README: all listed values are machine-learned estimates of what the stated method would give and should not be cited as calculations or measurements. Some random noise has been added.

Note on the B_i defect trapped by the vacancy-dopant cluster Mg3V in silicon: capture energy (drop in energy on adding one neutral interstitial to the neutral cluster) with estimated DFT-HSE06 is 2.8 eV.
Applied to silicon containing an interstitial Pd atom attached to a dopant-vacancy complex of composition Sn4V, estimated DFT-HSE06 gives the attachment energy (one extra neutral interstitial joining a neutral cluster, positive if bound) as 1.43 eV.
As for the H_i defect bound to a vacant site bordered by four Mg in substitutional positions in Si, the interstitial trapping energy (energy before capture minus energy after, neutral charge states throughout) with estimated DFT-HSE06 comes out at about 2.7 eV.
Our estimated DFT-HSE06 estimate of the E_b (isolated defects minus complex) for neutral pair from neutral constituents for Ca on Si's site next to interstitial S in diamond cubic Si (Fd-3m) is 2.8 eV.
Applied to a nearest-neighbor W_Ge–Crᵢ pair in α-Ge, estimated DFT-HSE06 gives the E_bind (isolated defects minus complex) for neutral pair from neutral constituents as 2.93 eV.
